Machine-learning estimates (not first-principles results).

Q: What does ML-HSE06 give for SrMoN₃ (C2/m, #12)?
A: The estimated band gap is 1.54 eV.

Q: What does ML-HSE06 give for BaCa5Te6 (C2/m)?
A: The estimated band gap is 2.26 eV.

Q: What does ML-HSE06 give for NaMg₆InO₈ (Fm3̄m, #225)?
A: The estimated band gap is 5.25 eV.

Q: What does ML-HSE06 give for Sc₄Te₃S₃ (P1̄, #2)?
A: The estimated band gap is 1.02 eV.

Q: What does ML-DD-r2SCANH give for Tl₂Ca₂(CF₃)₃ (Amm2, #38)?
A: The estimated band gap is 5.65 eV.

Q: What does ML-HSE06 give for Rb₃PaU₂O₉ (P3̄m1, #164)?
A: The estimated band gap is 3.80 eV.

Q: What does ML-HSE06 give for Cu₅InO₄ (P2₁/c, #14)?
A: The estimated band gap is 1.42 eV.

Q: What does ML-PBE0 give for Cs₂NaGaF₆ (Fm3̄m, #225)?
A: The estimated band gap is 9.48 eV.

Q: What does ML-HSE06 give for CsK₅MgSi₈O₂₀ (Pc, #7)?
A: The estimated band gap is 6.08 eV.

Q: What does ML-HSE06 give for H21C18Br3N3Cl2F (P-1)?
A: The estimated band gap is 3.88 eV.

Task: estimate the ML-HSE06 result for Ti4Cu2SiSe12S (R3m).
Answer: estimated band gap 0.00 eV

Q: What does ML-HSE06 give for Hf15SbIr2N9 (P4/m)?
A: The estimated band gap is 0.00 eV.